Output of a DFT surrogate for known or invented materials

compound	theory	remark	work of separation W_sep [J m-2]
film of cubic LaSn₃(110) on cubic CaSe(100), fit 2	ML-r2SCAN+rVV10	this method failed a lab check	0.64
film of hexagonal TaB₂(0001) on trigonal MgBr₂(0001)	ML-r2SCAN+rVV10	this method failed a lab check	0.30
film of cubic RbF(100) on cubic Na₂Se(111)	ML-r2SCAN+rVV10	this method failed a lab check	0.37
R-3m KLuS2(10-14) on Cmc21 Cs2Se3(010)	ML-r2SCAN+rVV10	this method failed a lab check	0.39
film of hexagonal TaB₂(0001) on cubic CaF₂(111)	ML-r2SCAN+rVV10	this method failed a lab check	0.68
film of TaN(10-10) [P-6m2] on trigonal SrGeTeO₆(0001)	ML-r2SCAN+rVV10	this method failed a lab check	0.38
film of monoclinic Ni₃Sn₄(100) on trigonal HfTe₂(0001), fit 2	ML-r2SCAN+rVV10	this method failed a lab check	1.04
film of cubic NaF(100) on monoclinic Sr₂Ru₃O₁₀(10-1)	ML-r2SCAN+rVV10	this method failed a lab check	0.44
film of cubic DyH₂(111) on orthorhombic Ca₂GeO₄(100)	ML-r2SCAN+rVV10	this method failed a lab check	0.73
Fd-3m PrPt2(110) on Cmce Bi2TeO6(010)	ML-r2SCAN+rVV10	this method failed a lab check	3.00
film of cubic HoRh(100) on tetragonal Ba₂PbO₄(001)	ML-r2SCAN+rVV10	this method failed a lab check	2.81
film of rhombohedral GaF₃(11-20) on cubic InP(111)A, fit 3	ML-r2SCAN+rVV10	this method failed a lab check	1.08
Fm-3m HfC(100) on Im-3m W(111), fit 4	ML-r2SCAN+rVV10	this method failed a lab check	3.89
film of tetragonal NbAs(001) on cubic SiGe(110)	ML-r2SCAN+rVV10	this method failed a lab check	3.54
film of cubic Al(100) on cubic LaRh₂(100)	ML-r2SCAN+rVV10	this method failed a lab check	4.00
film of hexagonal Ti₅Si₃(0001) on SiO₂(101) [I-42d]	ML-r2SCAN+rVV10	this method failed a lab check	2.83
film of orthorhombic LaRh(010) on rhombohedral Al₂O₃(01-12)	ML-r2SCAN+rVV10	this method failed a lab check	1.33
R3m InSe(0001) on P-6m2 TaN(10-10)	ML-r2SCAN+rVV10	this method failed a lab check	0.33
film of cubic YB₁₂(110) on orthorhombic Pd₂B(101), fit 3	ML-r2SCAN+rVV10	this method failed a lab check	3.32
film of trigonal Ta₂C(0001) on tetragonal FePt(101)	ML-r2SCAN+rVV10	this method failed a lab check	5.13
film of orthorhombic NiSi(111) on cubic PtAs₂(100)	ML-r2SCAN+rVV10	this method failed a lab check	2.41
Pm-3m AuZn(100) on Fd-3m MgAl2O4(100)	ML-r2SCAN+rVV10	this method failed a lab check	1.60
film of cubic Ni₃Ge(111) on cubic YPt₃(111)	ML-r2SCAN+rVV10	this method failed a lab check	3.80
film of cubic Mg₂Ge(110) on cubic Pt(100)	ML-r2SCAN+rVV10	this method failed a lab check	3.85